Surrogate-model predictions

Calculations on CaZnF4(101) [I41/a] on a BiVO4(11-1) [C2/c] substrate with ML-estimated r2SCAN+rVV10 yield a work of separation W_sep of 1.28 J/m².
Calculations on SiO2(101) [P41212] on a MgPdF6(0001) [R-3] substrate with ML-estimated r2SCAN+rVV10 yield a work of separation W_sep of 1.15 J/m².
Calculations on Pnnm Ti2Se(010) on P6/mmm YSi2(11-20) with ML-estimated r2SCAN+rVV10 yield a work of separation W_sep of 2.26 J/m².
With ML-estimated r2SCAN+rVV10, we obtain for Cu3Sn(001) [Pmmn] on a MgB2(0001) [P6/mmm] substrate a work of separation W_sep of 2.54 J/m².
With ML-estimated r2SCAN+rVV10, we obtain for NdHg(111) [Pm-3m] on a Na2S(111) [Fm-3m] substrate (remark: this method failed a lab check: work of separation) a work of separation W_sep of 0.7 J/m².
Calculations on TaSb2(10-1) [C2/m] on a LaGa2(0001) [P6/mmm] substrate with ML-estimated r2SCAN+rVV10 yield a work of separation W_sep of 2.22 J/m².
Calculations on Na3AgO2(110) [Ibam] on a SrS(100) [Fm-3m] substrate with ML-estimated r2SCAN+rVV10 yield a work of separation W_sep of 0.64 J/m².
Calculations on Fm-3m ThO2(111) on R-3m RbLuSe2(11-20) with ML-estimated r2SCAN+rVV10 yield a work of separation W_sep of 0.79 J/m².